Machine-learning estimates for known or invented materials:

ThGaSi4Mo9 (space group P21/m)
functional: ML-r²SCAN
remark: without LO-TO splitting
highest Γ-point phonon frequency: 426 cm-1

Ta3O2 (space group I4/mmm)
functional: ML-r2SCAN+rVV10
G: 123 GPa

ZrNbPd8 (space group P4/mmm)
functional: ML-r²SCAN
E_f: -0.56 eV atom⁻¹

amorphous Al53Hf47 oxynitride with 83% N
functional: ML-r2SCAN+rVV10
remark: a learned potential made the glass
E_form: -1.84 eV atom⁻¹

CaNb2O6 (space group C2/c)
functional: ML-DD-r2SCANH with spin-orbit coupling
estimated band gap Eg: 5.80 eV

corundum-type Mg4Nb2O9(0001)/cubic CaSe(100), fit 2
functional: ML-r2SCAN+rVV10
remark: this method failed a lab check
ideal work of separation: 0.89 J/m²

Ti4Ga6CuAu (space group C2/m)
functional: ML-r²SCAN
plasma frequency: 2.70 eV

a-(SiO2)0.864(Li2O)0.074(P2O5)0.062
functional: ML-r2SCAN+rVV10
remark: a learned potential made the glass
mass density: 2.27 g/cm^3

Ag6MgSe10O33 (space group P1)
functional: ML-r2SCAN+U
E_f: -0.71 eV atom⁻¹

amorphous Hf2Tb2O7/Si3Ge interface
functional: ML-r2SCAN with hybrid band edges
remark: a learned potential made the glass; this method failed a lab check; 4f levels left out
conduction band lineup (Hf2Tb2O7 measured from Si3Ge): 1.95 eV

ErZrSi (space group P4/nmm)
functional: ML-r²SCAN
bulk elastic modulus: 92 GPa

ordered Ba0.25Sr0.75F2 (space group Pm-3m), yttrium replacing strontium, in the growth that favours it most
functional: ML-r2SCAN with HSE06 band edges
remark: further charges may be stable
defect formation energy at mid-gap: -2.64 eV

PbZr0.5Ge0.5O3/NaSbO3 heterostructure, pseudomorphic on LaScO3(001)
functional: an ML model of a dielectric-dependent hybrid + spin-orbit coupling
remark: this method failed a lab check
valence band lineup (PbZr0.5Ge0.5O3 measured from NaSbO3): 1.22 eV

1L-GaSe on a Hf(0001) electrode
functional: ML-r2SCAN+rVV10 with HSE06 band edges
remark: this method failed a lab check
φBn: 1.60 eV

Ti8N (space group Pnnm), (0 1 0) face
functional: ML-r²SCAN
surface energy γ: 2.19 J/m²

Mg2Nb2Si2Pt4Se17 (space group Cm)
functional: ML-HSE06
estimated band gap Eg: 0.75 eV

a-(B2O3)0.275(SiO2)0.551(K2O)0.174
functional: ML-r2SCAN+rVV10
remark: a learned potential made the glass
mass density: 2.11 g/cm^3

Zn2OSe (space group P-4m2)
functional: ML-r2SCAN+rVV10, without spin-orbit coupling, over all directions
electron effective mass: 0.153 m_e

Sc12Si3SeS2N6 (space group P-1)
functional: ML-HSE06
estimated band gap Eg: 0.00 eV

LiTi2Zn3 (space group P63/mmc)
functional: ML-r²SCAN
estimated band gap Eg: 0.00 eV

K3Y3PaSi6Te3S14 (space group P-1), (-211) surface
functional: ML-r2SCAN+rVV10
surface energy γ: 0.38 J/m²

CdAl2Te4 (space group R-3m), (10-11) face
functional: ML-r2SCAN+rVV10
valence band maximum below the vacuum level: 5.13 eV

Ba12ZnAs4Se7 (space group R-3), temperature: 300
functional: ML-r2SCAN+rVV10
isotope-pure κph at T = 300 K, averaged over directions (BTE, r2SCAN): 1.31 W/(m·K)

AlOF (space group P21/c)
functional: ML-vdW-DF-cx
estimated band gap Eg: 5.19 eV